Surrogate-model predictions

Formula	Space group	Case	Theory	Remark	Result
SiGe, ordered as zinc blende (the real alloy is random)	-	As at a site normally held by Si in the first coordination shell of a single Au atom replacing Ge	ML-HSE06	-	binding energy (positive if they attract) (As_Si(+1) + Au_Ge(-2) → As_Si–Au_Ge(-1)) 1.11 eV
diamond cubic Si	Fd-3m	Cr_i-F_i complex	estimated HSE06	shallow levels aren't counted	ε(+2/0) above the valence band maximum 0.24 eV
wurtzite ZnO	P63mc	Se-on-O substitution with S occupying one O site as its nearest neighbour	estimated HSE06	shallow levels aren't counted	depth of the +1/0 level below the CBM 1.94 eV
2H-WSe2	P63/mmc	C at a site normally held by Se adjacent to a single In atom replacing W	ML-estimated HSE06	-	binding energy (positive if they attract) (Fermi level at the valence band's top) 0.52 eV